Estimates from a network trained on simulations for known or invented materials.

When Pd2Ga on BeTe(110) is calculated with ML-r²SCAN, the interfacial energy σ is 0.99 J/m2.

When Co2P on 4H-SiC(0001) is calculated with ML-r²SCAN, the interfacial energy σ is 1.48 J/m2.

When Mo5Si3 on GaN(10-10) is calculated with ML-r²SCAN, the interfacial energy σ is 2.06 J/m2.

When ErSi on AlN(0001) is calculated with ML-r²SCAN, the interfacial energy σ is 1.83 J/m2.

We ran ML-r²SCAN on Ni2Ge on AlGaN2(000-1) and found that its interfacial energy σ is 2.14 J/m2.

We ran ML-r²SCAN on Co2Si on Si(110), with segregated Ge and found that its interfacial energy σ is 0.64 J/m2.

We ran ML-r²SCAN on LaIr5 on Ga2AsSb(001) and found that its interfacial energy σ is -0.58 J/m2.

We ran ML-r²SCAN on V3Ge on CdTe(001) and found that its interfacial energy σ is 1.10 J/m2.

We ran ML-r²SCAN on TiCr2 on AlGaSb2(001) and found that its interfacial energy σ is 0.55 J/m2.

When AuIn2 on CdS(0001) is calculated with ML-r²SCAN, the interfacial energy σ is 0.42 J/m2.

We ran ML-r²SCAN on V3Ge on InP(110) and found that its interfacial energy σ is 0.55 J/m2.

We ran ML-r²SCAN on NbRh on InAlP2(001) and found that its interfacial energy σ is 0.10 J/m2.

When TiCr2 on GaSb(001) is calculated with ML-r²SCAN, the interfacial energy σ is 0.57 J/m2.

We ran ML-r²SCAN on ScB12 on ZnTe(001) and found that its interfacial energy σ is 1.58 J/m2.

When LaZn4 on GaN(000-1) is calculated with ML-r²SCAN, the interfacial energy σ is 0.94 J/m2.

We ran ML-r²SCAN on YGa6 on 4H-SiC(000-1) and found that its interfacial energy σ is 1.42 J/m2.

When TaIr3 on GaP(110) is calculated with ML-r²SCAN, the interfacial energy σ is 1.10 J/m2.

We ran ML-r²SCAN on CoAl on AlN(000-1) and found that its interfacial energy σ is 2.17 J/m2.

We ran ML-r²SCAN on Nb3Ge on Ga2AsSb(110) and found that its interfacial energy σ is 0.64 J/m2.

When Cd on InP(001) is calculated with ML-r²SCAN, the interfacial energy σ is 0.52 J/m2.

When Rh on AlGaSb2(001) is calculated with ML-r²SCAN, the interfacial energy σ is -1.19 J/m2.

When WC on AlGaSb2(001) is calculated with ML-r²SCAN, the interfacial energy σ is 2.43 J/m2.

When Ti2Ga on AlGaAs2(001) is calculated with ML-r²SCAN, the interfacial energy σ is 0.44 J/m2.

When Hf5Ga3 on β-Ga2O3(100) is calculated with ML-r²SCAN, the interfacial energy σ is -2.24 J/m2.